Estimates from a network trained on simulations for known or invented materials.

Within ML-r2SCAN meta-GGA, BaCoRhPt2 in I-4m2 is found to have a shear elastic modulus of 39 GPa.
La2Ti2Co2RuRh in Pnma was studied in ML-r2SCAN meta-GGA, where its shear elastic modulus equals 31 GPa.
KSn2Sb2 in R-3m was studied in ML-r2SCAN meta-GGA, where its shear elastic modulus equals 14 GPa.
Mg4ZnAl in Amm2 was studied in ML-r2SCAN meta-GGA, where its shear elastic modulus equals 23 GPa.
Ti6MoNi5 in Immm was studied in ML-r2SCAN meta-GGA, where its shear elastic modulus equals 50 GPa.
Within ML-r2SCAN meta-GGA, Pt9GaSn2 in P4/mmm is found to have a shear elastic modulus of 73 GPa.
TiRh5Ga2 in I4/mmm was studied in ML-r2SCAN meta-GGA, where its shear elastic modulus equals 110 GPa.
Ba2Al2O5 in Pbca was studied in ML-r2SCAN meta-GGA, where its shear elastic modulus equals 38 GPa.